Surrogate-model predictions

## P-6m2 niobium nitride (10-11) on top of Cmcm LaRh(010)
estimated r2SCAN+rVV10 results
interfacial work of separation: 2.3 J m-2

## Pnma chrome carbide (100) on top of P-4m2 AlInAs₂(100) [zincblende (110)]
estimated r2SCAN+rVV10 results
remark: this method failed a lab check: work of separation
interfacial work of separation: 2.4 J m-2

## Fm-3m platinum(111) on top of Pm-3m ErMg(100)
estimated r2SCAN+rVV10 results
interfacial work of separation: 5 J m-2

## Pm-3m CsPbBr3(110) on Cmc21 Sr2Nb2O7(010)
estimated r2SCAN+rVV10 results
interfacial work of separation: 0.4 J m-2

## P4₂/nmc zinc phosphide (001) on top of P4/nmm Bi₂OS₂(001)
estimated r2SCAN+rVV10 results
interfacial work of separation: 0.7 J m-2

## P6₃/mmc zirconium(0001) on top of R-3m NaInSe₂(11-20)
estimated r2SCAN+rVV10 results
remark: this method failed a lab check: work of separation
interfacial work of separation: 2.3 J m-2

## I4/mmm VNi₃(112) on top of R-3c indium fluoride (0001)
estimated r2SCAN+rVV10 results
remark: this method failed a lab check: work of separation
interfacial work of separation: 1.4 J m-2

## P6₃/mmc holmium(10-11) on top of P2₁/m yttrium sulfide (10-1)
estimated r2SCAN+rVV10 results
remark: this method failed a lab check: work of separation
interfacial work of separation: 1.8 J m-2

## Pm-3m NdHg(110) on top of P2₁/c tantalum oxynitride (100)
estimated r2SCAN+rVV10 results
remark: this method failed a lab check: work of separation
interfacial work of separation: 1.8 J m-2

## Pnma nickel germanide (101) on top of Pnnm nickel diantimonide (010)
estimated r2SCAN+rVV10 results
interfacial work of separation: 1.7 J m-2

## P-6m2 WC(10-10) on Fm-3m Li3Sb(100)
estimated r2SCAN+rVV10 results
remark: this method failed a lab check: work of separation
interfacial work of separation: 1.3 J m-2

## F-43m silicon carbide (110) on top of Pna2₁ lithium triborate (100)
estimated r2SCAN+rVV10 results
interfacial work of separation: 1.6 J m-2

## Cmcm ZrSi2(021) on Pnma PtSi(101)
estimated r2SCAN+rVV10 results
interfacial work of separation: 2.8 J m-2

## I41/amd TbPO4(110) on I41/amd YPO4(110)
estimated r2SCAN+rVV10 results
interfacial work of separation: 1.3 J m-2

## Pm-3m LaCd(110) on top of I4/mmm hafnium dihydride (112)
estimated r2SCAN+rVV10 results
interfacial work of separation: 2 J m-2

## Fm-3m CeO2(111) on I4/mcm TlInSe2(211)
estimated r2SCAN+rVV10 results
interfacial work of separation: 0.5 J m-2

## Pbam Ru₅Si₃(100) on top of C2/m CuAl(10-1)
estimated r2SCAN+rVV10 results
interfacial work of separation: 4.3 J m-2

## Fm-3m silver(110) on top of Pm-3m TiRu(111)
estimated r2SCAN+rVV10 results
interfacial work of separation: 2.9 J m-2

## I-43d Sc₄C₃(110) on top of P-3m1 barium magnesium niobate (11-20)
estimated r2SCAN+rVV10 results
interfacial work of separation: 2 J m-2

## Fm-3m NdTe(100) on P4/mcc NbTe4(110)
estimated r2SCAN+rVV10 results
interfacial work of separation: 0.9 J m-2

## I4/mcm Ba3TiS5(001) on Fm-3m CaSe(100)
estimated r2SCAN+rVV10 results
interfacial work of separation: 0.5 J m-2

## I4₁/amd yttrium disilicide (001) on top of Pm-3m TmAu(110)
estimated r2SCAN+rVV10 results
interfacial work of separation: 2.4 J m-2

## I4/mmm MoSi2(101) on Cmcm FeAl6(100)
estimated r2SCAN+rVV10 results
interfacial work of separation: 2.7 J m-2

## Fm-3m palladium(111) on top of Pm-3m tetrairon nitride (100)
estimated r2SCAN+rVV10 results
interfacial work of separation: 4.9 J m-2